# A fitted model's guesses for real and hypothetical materials (not first-principles results)

| Formula | Symmetry | Functional | Elastic stiffness C13 [GPa] |
|---|---|---|---|
| hexagonal AuNi₄Sc | No. 187 | ML-r²SCAN | 106 |
| monoclinic Ag₉La₂CaBa₆Te₁₅ | No. 12 | ML-r2SCAN+rVV10 | 30 |
| tetragonal PtRu₆Fe | No. 123 | ML-r²SCAN | 211 |
| orthorhombic Sr₅Ag₃SnGe₃Pt₃ | No. 47 | ML-r²SCAN | 40 |
| Cs2LiMgAsSe | C2/m | ML-r2SCAN+rVV10 and r2SCAN | 12 |
| monoclinic Cr₂RhS₄ | No. 8 | ML-r²SCAN | 56 |
| rhombohedral Zn₂CdMg₂Se₅ | No. 166 | ML-r2SCAN+rVV10 | 35 |
| K2Ag2ZrSe4 | C222 | ML-r²SCAN | 17 |
| tetragonal Pt₂VTi | No. 123 | ML-r²SCAN | 153 |
| Co5Si | C2/m | ML-r²SCAN | 132 |
| tetragonal Ag₅Zr₃ | No. 123 | ML-r²SCAN | 95 |
| Y3Si2O8Cl | Pnma | ML-r2SCAN+U | 79 |
| hexagonal Tb₂FGe₂ | No. 189 | ML-r²SCAN | 54 |
| hexagonal AlPtLa | No. 189 | ML-r²SCAN | 84 |
| SrCa5Te3O3 | C2/m | ML-r2SCAN+rVV10 | 28 |
| trigonal Ni₂MgYAs₂ | No. 164 | ML-r²SCAN | 62 |